Learned estimates of DFT results for real and hypothetical materials (not simulated directly)

Compound, Space group, System, Functional, Remark, Result
glassy Si59N34H7 (2.569 g/cc), -, -, ML-r2SCAN+rVV10, a learned potential made the glass, Young's modulus E 158 GPa
tetragonal InGaSb2(100) [zincblende (110)] with a hexagonal VB2(10-11) overlayer, -, -, ML-r2SCAN+rVV10, this method failed a lab check, work of separation 1.3 J m-2
glassy 52Nb2O5–25Al2O3–23Ta2O5 (mol%), -, -, ML-r2SCAN, a learned potential made the glass, dielectric constant κ (static) 17
Rb2Ba3Zn4Te4H2O18, "P1, triclinic", -, ML-HSE06, -, predicted Eg 4.4 eV
(20-3) OsB4S8 surface, "C2/m, monoclinic", -, ML-r2SCAN, -, E_vac − E_VBM 5.6 eV
Rh2FeGe, Pmmn, -, ML-r2SCAN, -, enthalpy of formation -0.4 eV/atom
Fddd TiSi2(001) on F-43m ScPtSb(110), -, -, ML-r2SCAN+rVV10 with HSE06 band edges, this method failed a lab check, n-type Schottky barrier 0.8 eV
(151) Na2MgBr4 surface, "Cmmm, orthorhombic", -, ML-r2SCAN, -, E_vac − E_VBM 6.9 eV
Ho4PNSe2, "P2/m, monoclinic", -, ML-HSE06, 4f levels left out, predicted Eg 0.0 eV
Ta7Ga2Te2S13, "R3, rhombohedral", -, ML-r2SCAN+rVV10, -, ħω_p 1.3 eV
face-centered cubic elemental rhodium, -, dilute limit of Al doping, ML-r2SCAN, -, ΔH_sol (elemental solute reference) -2.0 eV
Cs2KAuO2, "P21/c, monoclinic", -, ML-r2SCAN and r2SCAN+rVV10, -, static εr 9
interface of β-Al1.5In0.5O3 with β-In0.25Ga1.75O3 on β-Al0.5Ga1.5O3(010), -, -, an ML model of a dielectric-dependent hybrid+SOC, this method failed a lab check, CBO (β-In0.25Ga1.75O3 relative to β-Al1.5In0.5O3) -1.1 eV
HgBeS2, "P-4m2, tetragonal", H interstitial defect, "an ML model of the study of a defect (r2SCAN+rVV10, against HSE06's band edges)", further charges may be stable, "defect formation energy E_f (EF at midgap, most favorable chemical potentials) 1.2 eV"
(121) YPO3 surface, "Pnma, orthorhombic", -, ML-r2SCAN, -, E_vac − E_VBM 5.4 eV
(201) ScAuGa2 surface, "P4/mmm, tetragonal", -, an ML model of the study of adsorption in HSE06 (starting from r2SCAN's structures), -, COOH adsorption energy (HSE06) -1.4 eV